Values estimated by a neural network for real and hypothetical materials (not simulated directly):

compound	symmetry	case	theory	result
NbFeLa intermetallic	P-62m	(11-21) slab	an ML model of the study of adsorption in HSE06 (starting from r²SCAN+rVV10's structures)	adsorption energy of H by HSE06 -1.0 eV
La2CuGa7 intermetallic	P4mm	(001) slab	an ML model of the study of adsorption in HSE06 (starting from r²SCAN's structures)	adsorption energy of OH by HSE06 -1.1 eV
zirconium iridium carbide (Zr2IrC2)	C2/c	(10-1) slab	ML-r²SCAN	adsorption energy of O by r2SCAN -1.3 eV
K2ThSi3O9	P63/m	(11-20) surface	an ML model of the study of adsorption in HSE06 (starting from r²SCAN's structures)	adsorption energy of CO by HSE06 -0.4 eV
V3W4	Immm	(112) surface	an ML model of the study of adsorption in HSE06 (starting from r²SCAN's structures)	adsorption energy of COOH by HSE06 -2.2 eV
As5 Ge1 Zn2 (201)	P4/nmm	-	ML-RPBE	adsorption energy of CO by RPBE -0.2 eV
Zr4Ti4B2S3N3	P21/m	(110) surface	ML-r²SCAN	adsorption energy of N by r2SCAN -1.9 eV
Cu2ReIr2Rh intermetallic	Ibam	(110) slab	an ML model of the study of adsorption in HSE06+D4 (starting from r²SCAN's structures)	adsorption energy of CH3 by HSE06+D4 0.1 eV
V2Ru3Ga intermetallic	P4/mmm	(001) slab	ML-r²SCAN	adsorption energy of NH3 by r2SCAN -0.8 eV
UTa3V2 intermetallic	I4/mmm	(110) slab	ML-RPBE	adsorption energy of OH by RPBE -1.8 eV
osmium ruthenium oxide (OsRu2O6)	Pmma	(001) slab	ML-RPBE	adsorption energy of O by RPBE 1.6 eV
Ba3In5 intermetallic	Cmcm	(111) slab	an ML model of the study of adsorption in HSE06 (starting from r²SCAN's structures)	adsorption energy of CO by HSE06 -0.7 eV
gallium tantalum silicide (GaTaSi)	P4/nmm	(101) slab	ML-r²SCAN	adsorption energy of H by r2SCAN -0.6 eV
GdMg2Al intermetallic	P4/mmm	(001) slab	ML-r²SCAN	adsorption energy of CO by r2SCAN -1.9 eV
titanium germanide (TiGe2)	Cmcm	(021) slab	an ML model of the study of adsorption in HSE06+D4 (starting from r²SCAN's structures)	adsorption energy of S by HSE06+D4 -1.6 eV
copper manganese zirconium sulfide (CuMnZrS4)	Imma	(001) slab	ML-RPBE	adsorption energy of N by RPBE 1.3 eV
RhAg2Zn5 intermetallic	I4/mmm	(105) slab	an ML model of the study of adsorption in HSE06 (starting from r²SCAN's structures)	adsorption energy of H by HSE06 -0.3 eV
rhodium indium antimonide (RhIn31Sb32)	Cm	(130) slab	ML-RPBE	adsorption energy of S by RPBE -0.6 eV
hafnium titanium selenide (Hf2TiSe6)	Pbcn	(311) slab	an ML model of the study of adsorption in HSE06+D4 (starting from r²SCAN+rVV10's structures)	adsorption energy of H by HSE06+D4 0.2 eV
Ag2 Cd1 S1 Se3 Si1 (110)	Pmn2_1	-	ML-r²SCAN	adsorption energy of NO by r2SCAN 1.3 eV
gallium titanium nitride (GaTiN2)	Pnma	(101) slab	ML-r²SCAN	adsorption energy of CO by r2SCAN -1.1 eV
La6CoPd2 intermetallic	P2_1/c	(010) slab	ML-RPBE	adsorption energy of H by RPBE -0.7 eV
ruthenium phosphide (RuP4)	P2_1/c	(110) slab	ML-r²SCAN	adsorption energy of F by r2SCAN -0.7 eV
NbZn2 intermetallic	Pnma	(102) slab	ML-RPBE	adsorption energy of N by RPBE -1.3 eV
Mg6Cu3Hg2InAs3Te6	P3m1	(0001) surface	ML-RPBE	adsorption energy of H by RPBE 0.2 eV
Au2 La5 P3 Sb2 (01-111)	R3m	-	ML-RPBE	adsorption energy of H by RPBE -0.3 eV
calcium rhodium phosphide (Ca2RhP)	Amm2	(015) slab	ML-BEEF-vdW, on RPBE's structures	adsorption energy of COOH by BEEF-vdW -2.0 eV
lanthanum yttrium sulfide (LaY2S3)	P-3m1	(0001) slab	ML-RPBE	adsorption energy of CO by RPBE -1.2 eV
titanium niobium carbide (Ti2Nb3C)	C2	(20-1) slab	ML-RPBE	adsorption energy of CH3 by RPBE -0.2 eV
Al4 C1 O8 (010)	C2/m	-	ML-RPBE	adsorption energy of H by RPBE 0.4 eV
TiW7	Im-3m	(110) surface	an ML model of the study of adsorption in HSE06 (starting from r²SCAN's structures)	adsorption energy of H by HSE06 -1.0 eV
rhodium thorium telluride (RhTh3Te2)	P4/mmm	(112) slab	ML-BEEF-vdW, on RPBE's structures	adsorption energy of H by BEEF-vdW -0.6 eV